# Surrogate-model predictions for materials that may not exist

With ML-r2SCAN meta-GGA, we obtain for V₄GeC₂ (Cmcm) an estimated band gap of 0.00 eV. With ML-r2SCAN meta-GGA, we obtain for Nb2Se3 on AlGaN2(10-10) a γ_int of 1.83 J/m^2. With an ML model of a dielectric-dependent hybrid with spin–orbit coupling, we obtain for the β-(InₓGa₁₋ₓ)₂O₃ (x = 0.125)–β-Al₁.₂₅In₀.₅Ga₀.₂₅O₃ heterointerface, pseudomorphic on β-Al₁.₅Ga₀.₅O₃(010) (remark: this method failed a lab check) a ΔEv (β-In₀.₂₅Ga₁.₇₅O₃ relative to β-Al₁.₂₅In₀.₅Ga₀.₂₅O₃) of 0.11 eV. Calculations on amorphous Ni39P31Co22Al8 with ML-r2SCAN meta-GGA (remark: a learned potential made the glass) yield a mass density (ρ) of 6.94 g/cm^3. With ML-r2SCAN meta-GGA, we obtain for FePtAu₂ (P31m) a mean linear CTE at 300 K of 14.3 10⁻⁶/K. With ML-r2SCAN+U, we obtain for Fe15H7C7Cl16O21F (C2/c) (remark: without LO-TO splitting) a highest-frequency Γ mode without LO–TO splitting of 3415 cm^-1. With ML-r2SCAN+rVV10, we obtain for the (010) surface of Ba₂MgSe₃ (Cmc2₁) an ionization potential of 4.45 eV. Calculations on Pm-3m Ca3SnO(110) on P63/mmc MoTe2(0001) with ML-r2SCAN+rVV10 with HSE06 band edges yield a ΔEv (Ca₃SnO relative to MoTe₂) of 1.32 eV. Calculations on a ZnSi electrode on a-ZrO₂, interfacial oxygen 7 nm⁻² with ML-r2SCAN meta-GGA (remark: a learned potential made the glass) yield a rigid work of separation of 3.28 J/m^2. With ML-r2SCAN+rVV10, we obtain for an orthorhombic GeAsSe(001)/rhombohedral MoS₂(0001) stack (remark: this method failed a lab check) a work of separation W_sep of 0.26 J/m^2. Calculations on Li5Sb6As4P5N20 (I-4) with ML-HSE06 hybrid DFT yield a heat of formation of -0.25 eV atom⁻¹. With ML-r2SCAN meta-GGA, we obtain for the (013) surface of Ti2Ni (Pnma) an E_vac − EF of 4.04 eV. With ML-r2SCAN meta-GGA, we obtain for NdHf₄In₃Au₄O₂₀ (Cm) a rigidity modulus of 67 GPa. With ML-r2SCAN with HSE06 band edges, we obtain for AlGaN₂(0001̄) contacted by TiPdGe (remark: this method failed a lab check) an electron Schottky barrier of 1.62 eV. Calculations on a CdRu electrode on a-HfO₂, interfacial oxygen 2 nm⁻² with ML-r2SCAN meta-GGA (remark: a learned potential made the glass; this method failed a lab check) yield a gate electrode EWF of 4.38 eV. With ML-r2SCAN meta-GGA, we obtain for neutral Va(Au) in Y₆Pt₂Au (Immm) (Au-rich growth conditions) a defect formation enthalpy ΔHf of 2.59 eV. With ML-HSE06 with spin–orbit coupling, we obtain for the InAs₁₋ₓPₓ (x = 0.5625)–In₀.₁₂₅Ga₀.₈₇₅As₀.₈₁₂₅P₀.₁₈₇₅ heterointerface, pseudomorphic on AlAs₀.₃₇₅P₀.₆₂₅(001) (remark: this method failed a lab check) a ΔEc (In₀.₁₂₅Ga₀.₈₇₅As₀.₈₁₂₅P₀.₁₈₇₅ relative to InAs₀.₄₃₇₅P₀.₅₆₂₅) of 0.39 eV. Calculations on Li4Mg2SiTe2 (P-3m1) with ML-r2SCAN meta-GGA (remark: without LO-TO splitting) yield a highest-frequency Γ mode without LO–TO splitting of 395 cm^-1. Calculations on K₂SiTe₃ (C2/m) with ML-HSE06 hybrid DFT yield an estimated band gap of 1.79 eV. Calculations on Tl₂BiInS₄ (R3̄m) with ML-r2SCAN meta-GGA yield an electronic contribution to the dielectric constant of 10.5. Calculations on the Zn₀.₀₆₂₅Cd₀.₉₃₇₅S₀.₀₆₂₅Se₀.₉₃₇₅–InAs heterointerface, pseudomorphic on Al₀.₀₆₂₅Ga₀.₉₃₇₅Sb(001) with ML-HSE06 with spin–orbit coupling (remark: this method failed a lab check) yield a ΔEc (InAs relative to Zn₀.₀₆₂₅Cd₀.₉₃₇₅S₀.₀₆₂₅Se₀.₉₃₇₅) of -0.34 eV. Calculations on Y₂Zn₃Ga₂Au (I4mm) with ML-r2SCAN meta-GGA yield a heat of formation of -0.58 eV atom⁻¹. Calculations on Ca₃BiSb (P2₁/c) with ML-r2SCAN+rVV10 yield a CBM effective mass of 0.58 m₀. Calculations on the pyrite-type CuS₂(110)/rhombohedral RbLaSe₂(101̄4) contact with ML-r2SCAN+rVV10 with HSE06 band edges (remark: this method failed a lab check) yield an electron Schottky barrier of 2.18 eV.